Machine-learning estimates, not calculations

Calculations on bcc Cr(110) on top of anti-ThCr2Si2-type Gd₂BiO₂(101) with ML-predicted r2SCAN+rVV10 yield a work of separation W_sep of 2.39 J/m2.
Calculations on Pm-3m TlBr(100) on P-4m2 Si3Ge(210) [diamond structure (310)] with ML-predicted r2SCAN+rVV10 yield a work of separation W_sep of 0.6 J/m2.
With ML-predicted r2SCAN+rVV10, we obtain for P-3m1 PtSe2(0001) on Pnma SrCaGe(101) (remark: this method failed a lab check: work of separation) a work of separation W_sep of 1.07 J/m2.
Calculations on R-3 SbI3(01-12) on R-3m KSmS2(0001) with ML-predicted r2SCAN+rVV10 yield a work of separation W_sep of 0.31 J/m2.
With ML-predicted r2SCAN+rVV10, we obtain for cubic MgAl₂O₄(111) on top of orthorhombic SrCO₃(001) a work of separation W_sep of 2.05 J/m2.
Calculations on orthorhombic BaZnOS(011) on top of trigonal CaMg₂Bi₂(0001) with ML-predicted r2SCAN+rVV10 yield a work of separation W_sep of 1.02 J/m2.
Calculations on trigonal B₂O₃(011̄1) on top of trigonal Te(101̄0) with ML-predicted r2SCAN+rVV10 yield a work of separation W_sep of 0.23 J/m2.
With ML-predicted r2SCAN+rVV10, we obtain for δ-NbN(100) on top of tetragonal VNi₃(001) a work of separation W_sep of 3.16 J/m2.